Learned estimates of DFT results for known or invented materials

| Crystal | Space group | Case | Functional | Remark | Result |
|---|---|---|---|---|---|
| V3Mo12Co | Pm-3m, no. 221 | - | ML-r²SCAN | - | bulk modulus B 252 GPa |
| AgGa2AsS2 | I-4m2, no. 119 | S-site Sb (Sb_S), in the growth that favours it most | ML-r2SCAN with HSE06 band edges | further charges may be stable | E_form (EF at midgap) 1.10 eV |
| monolayer h-BN on Bi(0001) | - | - | ML-r2SCAN+rVV10 | - | ideal work of separation (unrelaxed) 0.23 J m-2 |
| Y3Nb8InCoO10 | Pmm2, no. 25 | - | ML-r²SCAN | - | resistivity ρ at 300 K 70 μΩ·cm |
| β-(AlxGa1−x)2O3 (x = 0.75)/β-(AlxIn1−x)2O3 (x = 0.75) (substrate: β-Al0.25Ga1.75O3(−201)) | - | - | an ML model of a dielectric-dependent hybrid+SOC | this method failed a lab check | CBO (β-Al1.5In0.5O3 relative to β-Al1.5Ga0.5O3) -0.27 eV |
| KCdVCl6 | P-31c, no. 163 | - | ML-r2SCAN+U+rVV10 | - | CBM effective mass 16.2 m_e |
| Be2CON2 | P63mc | N on Be's site | ML-r2SCAN with HSE06 band edges | further charges may be stable | charge-state transition level (−1/0) referenced to the VBM 2.29 eV |
| C10H12N2O5S | P2_1, no. 4 | - | ML-r2SCAN+rVV10 | - | hole mass 9.1 m_e |
| a-ZrSiLaOx (Zr:Si:La = 50:28:22) | - | - | ML-r2SCAN+rVV10 | a learned potential made the glass | material density 4.88 g/cm^3 |
| amorphous Mg59As41 oxide | - | - | ML-r²SCAN | a learned potential made the glass | E_form -2.51 eV atom⁻¹ |
| CaAg2WS4 | P3, no. 143 | - | ML-r²SCAN | - | CBM effective mass 1.14 m_e |
| Ti2MoAs5 | C2/m, no. 12 | - | ML-r2SCAN+rVV10 | - | shear modulus of elasticity 80 GPa |